According to ML-r2SCAN+rVV10, MgScBi intermetallic (No. 62) has a bulk modulus of 56 GPa.
According to ML-r2SCAN, scandium tellurate (No. 14) (temperature: 300 K) has an isotopically pure lattice thermal conductivity of 6.6 W/(m K).
At the ML-r2SCAN+rVV10 with HSE06 band edges level, Pnma LaYO3(100) on Cmcm AgCuS(001) shows a valence-band offset (LaYO3 minus AgCuS) of -2.25 eV.
According to ML-r2SCAN, hexagonal perovskite Ba5Nb4O15 (remark: without LO-TO splitting) has a top zone-centre optical mode of 844 cm-1.